Estimates, from a fitted model

# ML-estimated total thermal conductivity [W/(m K)]; ML-estimated polycrystalline bulk modulus [gigapascals]; ML-estimated volume per atom V₀ [Å³]; ML-estimated highest phonon frequency [meV]; ML-estimated shear modulus [GPa]
Al$_2$BaSe$_6$Si, 0.73 36 26.1 60.9 18.9
CePd2Si, 10 100 18.99 36.4 31.8
Ga$_6$Nb$_3$Sc, 20 130 16.60 36.5 82
CuCr$_{1.53}$Si$_{0.47}$S$_4$, 1.5 90 17.06 60.4 41.0
CsO$_3$P, 1.5 24 18.75 143 12.2
F-43m GeSbRh, 9 130 18.96 31.8 72
MnGaSeO, 3.5 59 18.40 71.1 26.2
NiSb2S4, 1.5 34 21.6 43.9 16.1
AlNa$_3$O$_3$, 3.0 64 13.13 92.6 31.4
NaAg9Te5, 0.22 48 24.0 23.0 12.1
Mo$_2$NaO$_8$Y, 3.0 90 13.12 112 33.2
Mn$_2$Ni$_6$Sn$_5$, 25 120 15.85 33.0 53
Gd5Te8Ag, 0.9 47 31.1 21.6 22.6
tetragonal CrO$_4$Zn (I4$_1$/a), 3.1 76 12.38 115 32.8
GeHfIr, 6.5 200 16.37 31.8 92
Tm2ZnS3.7O0.3, 2.5 78 21.9 51.7 33.4
B$_{0.2}$In$_{0.8}$As, 4.6 71 24.5 69.7 33.3
AgAlO$_8$S$_2$, 1.9 58 11.79 162 34.9
InO3Sc, 14 180 12.48 79.8 74
C$_{0.94}$B$_{0.06}$, 240 270 7.08 201 245
cubic CoNiSb (F$\bar{4}$3m), 24 140 14.60 31.4 55
rhombohedral Cs$_9$Se$_5$Tl (R$\bar{3}$c), 0.44 14 44.8 15.9 5.9
Sb$_{0.93}$Bi$_{1.07}$S$_3$, 0.79 34 24.7 39.5 18.1
Nb$_2$As$_{0.12}$S$_{0.88}$C, 17 200 13.82 75.8 102
SrMg(CO3)2, 3.1 80 11.31 183 40.4
Tl$_{0.98}$Cs$_{0.02}$Ag$_9$Te$_5$, 0.20 48 24.4 21.3 12.4
Na$_2$O$_6$SZr, 2.4 79 12.60 145 42.1
BeBiCo, 17 110 15.60 60.6 49.4
K2Cr2Ag10Te9, 0.30 36 26.7 28.2 11.6
Al$_2$Ge$_3$Mg$_3$O$_{12}$, 4.3 160 9.87 113 85
GaNiS, 11 90 15.18 44.8 48.4
FeSi2HO6, 5.8 76 10.85 237 48.7